Machine-learning estimates for real and hypothetical materials (not first-principles results):

Calculations on amorphous Fe77La23 oxide with ML-r²SCAN+rVV10 (remark: a learned potential made the glass) yield a modulus of elasticity in tension of 91 GPa.

With ML-r²SCAN+rVV10, we obtain for amorphous Zr43Si34Sc23 oxynitride with 46% N (remark: a learned potential made the glass) a modulus of elasticity in tension of 143 GPa.

Calculations on interstitial Mg in HgMg2S3 (space group Cc) with ML-r²SCAN+rVV10 with HSE06 band edges (remark: further charges may be stable) yield an ε(+/0) − Ev of 2.52 eV.

With ML-r²SCAN and r²SCAN+rVV10, we obtain for KSmP2S6 (space group P21) a static dielectric constant κ of 8.2.

With ML-HSE, we obtain for ScCrWO6 (space group P-31c) an ion-clamped dielectric constant of 5.03.

Calculations on the (001) surface of Ti3Mn4P4 (space group Immm) with an ML model of the study of adsorption in HSE06+D4 (starting from r²SCAN's structures) yield an adsorption energy of hydrogen from HSE06 with the D4 dispersion correction of -0.77 eV.

Calculations on TiAuP (space group P3) with ML-r²SCAN+rVV10, quasi-harmonic to first order yield a r2SCAN-calculated average linear thermal expansivity at room temperature of 11.7 ×10⁻⁶ K⁻¹.

Calculations on bilayer AlO(OH) with ML-r²SCAN+rVV10 (remark: this method failed a lab check) yield a work of separation of 0.931 J m⁻².

With ML-HSE06 + spin-orbit coupling, we obtain for the interface of Ga0.875Al0.125Sb with In0.4375Ga0.5625As0.5Sb0.5, pseudomorphic on InP(001) (remark: this method failed a lab check) a valence band offset of Al0.125Ga0.875Sb with respect to In0.4375Ga0.5625As0.5Sb0.5 of 0.26 eV.

Calculations on RbLiUTe3 (space group Cmcm) with ML-r²SCAN+rVV10 yield a predicted band gap of 0.54 eV.

With ML-r²SCAN+rVV10, we obtain for Sn2VN6 (space group P-1) a shear elastic modulus of 43.5 GPa.

With ML-r²SCAN, we obtain for a single Mo ↔ Zn site swap in Zn5MoAg2 (space group I4/mmm) (charge: 0) a total energy change on exchanging the positions of two nearby atoms of 1.51 eV.

With ML-HSE, we obtain for K4(OCN)Br3 (space group I4mm) a predicted band gap of 5.47 eV.

Calculations on glassy Ge–Ti–La–O (28 at.% Ge, 3.4 at.% Ti, 2.4 at.% La and 66.3 at.% O) with ML-r²SCAN (remark: a learned potential made the glass) yield a predicted bandgap with tail states of 3.60 eV.

Calculations on glassy B–Zn–O (36.7 at.% B, 4.1 at.% Zn and 59.2 at.% O) with ML-r²SCAN (remark: a learned potential made the glass) yield a static k value of 4.27.

Calculations on the (001) surface of Zr2Ta5GaN12 (space group P1) (from the bulk band edges) with ML-r²SCAN yield an ionization potential (IP) of 5.80 eV.